Sn(101) (I41/amd)/CsCl(110) (Pm-3m) contact / ML-r2SCAN+rVV10 with HSE06 band edges (remark: this method failed a lab check) / electron barrier 3.19 eV
BiSe2O5(OH) homobilayer / ML-r2SCAN+rVV10 (remark: this method failed a lab check) / work of separation 0.300 J/m²